| compound | theory | electron Schottky barrier [eV] |
|---|---|---|
| KBr(110) (rock salt structure)/Pb(001) interface | ML-r²SCAN+rVV10 with HSE06 band edges | 2.45 |